# Machine-learning estimates for known or invented materials

Q: What does ML-r2SCAN meta-GGA give for La1 Ni1 P1 Ru1 (space group Pmma, orthorhombic)?
A: The modulus of elasticity in tension is 131 GPa.